Estimates, from a fitted model

# ML-estimated formation energy [eV/atom]; ML-estimated melting point T_m [K]; ML-estimated average atomic volume [Å³]
Br6K2Ta: -1.58 823 32.1
BiRh3: -0.08 1535 15.92
V3C: -0.41 2189 11.18
GaN2Na3: -0.33 1077 14.41
CeF4Rb: -3.97 1308 17.15
MoSeBr4: -0.53 511 30.5
hexagonal MgNi [P63/mmc]: -0.15 1234 14.69
monoclinic F4InTl [C2/c]: -2.44 879 16.03